Approximate values: calculated results with some random noise added.

In approximate HSE, the E(0/+1) - E_VBM associated with the (Re(W) + Va(W)) complex in 2H-WSe2 (remark: at or just beyond a band edge in HSE06) is about 0.46 eV.
For the (C(O) + H(i)) complex in ferroelectric orthorhombic HfO2 (remark: C_O–H_i(+5) may not be converged), we find the approximate PBE0 E(+3/+5) - E_VBM to be about 2.20 eV.
According to approximate HSE, the E(−1/0) - E_VBM for the (Al(Si) + S(Si)) complex in diamond cubic Si (#227) (remark: at or just beyond a band edge in HSE06) equals 1.3 eV.
Estimated E(0/+1) - E_VBM for the (C(Si) + Na(i)) complex in α-quartz SiO2 (remark: C_Si–Na_i can rearrange into a lower defect) (approximate PBE0): 6.3 eV.
Based on approximate HSE, the E(0/+1) - E_VBM for the (In(Ga) + Mn(Ga)) complex in wurtzite GaN (#186) is estimated at about 0.82 eV.
The table lists the approximate HSE E(+1/+2) - E_VBM for the (Zr(In) + Va(O)) complex in bixbyite In2O3 (#206) as about 2.35 eV.
For the (Hf(La) + Sr(La)) complex in hexagonal La2O3, we find the approximate r²SCAN E(−2/−1) - E_VBM to be about 4.2 eV.
